Estimates for ideal, clean interfaces

[estimated r2SCAN+rVV10] hexagonal Be (0001)/tetragonal MgH2 (101) junction (remark: this method failed a lab check: work of separation): work of separation W_sep = 1.11 J m-2
[estimated r2SCAN+rVV10] cubic InTe (111)/monoclinic BaO2H2 (001) junction (remark: this method failed a lab check: work of separation): work of separation W_sep = 0.36 J m-2